Estimates, from a fitted model

Columns: ML-estimated direct gap [eV]; ML-estimated heat of formation [eV/atom]; ML-estimated bulk modulus [GPa]
NbRbN$_{2}$ | 2.56 -0.90 68
Tl$_{1.92}$Zn$_{0.08}$O$_{3}$ | 1.10 -0.84 142
Ti$_{4}$Ni$_{3}$SrO$_{12}$ (Im$\bar{3}$) | 2.76 -2.70 203
Hf$_{3}$H$_{18}$N$_{3}$Bi$_{2}$I$_{9}$ | 1.93 -0.54 14.3
Cd$_{0.96}$Zn$_{0.04}$Se | 1.77 -0.73 53
Zn$_{3}$SbN | 0.76 -0.05 84
C$_{7}$H$_{9}$Br$_{4}$OTi | 2.59 -0.35 8.7
GaAg$_{3}$S$_{3}$ (P2$_{1}$2$_{1}$2$_{1}$) | 1.99 -0.40 47.5
CuTmZnSe$_{3}$ | 2.03 -1.20 54
Rb$_{2}$AgBiBr$_{0.3}$I$_{5.7}$ | 1.97 -0.92 18.2
Al$_{0.9}$Ga$_{0.1}$As (F$\bar{4}$3m) | 2.27 -0.57 74
LiGaH$_{4}$ (lithium tetrahydridogallate) | 6.32 -0.14 10.0
SnS$_{0.3}$O$_{0.7}$ | 2.08 -1.17 30.7
Sn$_{0.91}$In$_{0.09}$S | 1.28 -0.49 33.4
In$_{4}$Sb$_{2}$S$_{9}$ | 2.30 -0.56 32.0
PSe$_{2}$ | 2.26 -0.16 15.7
P$_{5}$Zn$_{2}$C$_{3}$ | 2.14 0.23 37.2
K2NiPdSeO5 | 2.72 -1.36 41.7